ML estimates for known or invented materials

1. Tc6MoPd2Rh3 (Fm-3m): ML-PBEsol ρ(300 K) 23.7 uOhm cm
2. Ca3Pt2 (R-3): ML-r²SCAN ρ(300 K) 27.0 uOhm cm
3. La3Co3SeS2 (I4/mmm, no. 139): ML-r²SCAN ρ(300 K) 78 uOhm cm
4. BaPtGeSi2 (I4mm, no. 107): ML-r²SCAN ρ(300 K) 24.7 uOhm cm
5. Zr3CoGe2 (Pnma, no. 62): ML-PBEsol with spin–orbit coupling ρ(300 K) 134 uOhm cm
6. Hf2Te (P63/mmc, no. 194): ML-r²SCAN ρ(300 K) 68 uOhm cm
7. Hf3CS2 (P63/mmc, no. 194): ML-PBEsol with spin–orbit coupling ρ(300 K) 21.9 uOhm cm
8. Pt2Al (I4/mmm, no. 139): ML-r²SCAN ρ(300 K) 4.38 uOhm cm